A fitted model's guesses for known or invented materials.

ML-r2SCAN+rVV10 gives the Sr$_{3}$Ni$_{2}$Sb$_{4}$(100) surface (C2/m, monoclinic) a surface formation energy of 0.7 J/m2.

ML-r2SCAN+rVV10 with HSE06 band edges predicts that K (110) deposited on LaScO$_{3}$ (001) has an E$_{c}$ − E$_{F}$ at the interface of 1.5 eV.

ML-DD-RSH-CAM with spin-orbit coupling gives KAl$_{6}$SiAs$_{5}$ (P2$_{1}$2$_{1}$2$_{1}$, orthorhombic) a predicted VBM–CBM gap of 1.7 eV.

ML-HSE06 predicts that a Fe-on-Sc substitution (Fe$_{Sc}$) in Lu$_{3}$ScO$_{6}$ (R$\bar{3}$, rhombohedral) (remark: further charges may be stable) has a (+1/0) charge transition level above the VBM of 0.9 eV.

ML-r2SCAN predicts that Fe$_{2}$Co$_{2}$NiAl (P$\bar{3}$m1, trigonal) has a rigidity modulus of 102 GPa.

ML-r2SCAN+rVV10 predicts that a-Ga$_{0.13}$Ge$_{0.05}$S$_{0.82}$ (remark: a learned potential made the glass) has a material density of 2.5 g/cm3.

ML-r2SCAN predicts that TaTi$_{4}$BiC$_{3}$ (C2/m, monoclinic) has a compression modulus of 155 GPa.

ML-r2SCAN predicts that Sr$_{2}$IrTaO$_{6}$ (Fm$\bar{3}$m, cubic) has a high-frequency dielectric constant of 5.7.

ML-r2SCAN+rVV10 predicts that monolayer ZrS2 on RhTe2 has an ideal work of separation (unrelaxed) of 0.3 J/m2.

ML-r2SCAN predicts that the dilute limit of Sb doping in Mn (P6/mmm, hexagonal) has a solution enthalpy referenced to the pure solute element of -0.1 eV.

ML-HSE06 predicts that CBi$_{2}$O$_{6}$ (Fddd, orthorhombic) has a predicted VBM–CBM gap of 2.9 eV.

ML-r2SCAN+rVV10 gives CaHf$_{3}$S$_{6}$ (C2/m, monoclinic) a rigidity modulus of 38 GPa.

ML-r2SCAN, from the Fermi surface gives FeNi$_{5}$Al$_{2}$ (Cmmm, orthorhombic) a ⟨ħω_p⟩ of 3.2 eV.

ML-r2SCAN gives the Ti$_{4}$P$_{3}$/c-BN (110) interface an interfacial energy γ of 3.3 J/m2.

ML-r2SCAN gives Ta$_{4}$MoBi$_{4}$ (I4/m, tetragonal) a rigidity modulus of 28 GPa.

ML-HSE06 + spin-orbit coupling gives the Si$_{1-x}$Ge$_{x}$ (x = 0.90625)/In$_{x}$Ga$_{1-x}$P (x = 0.3125) heterojunction grown on Si(001) (remark: this method failed a lab check) a conduction band offset ΔE$_{c}$ (positive if lower in the first layer) of 0.1 eV.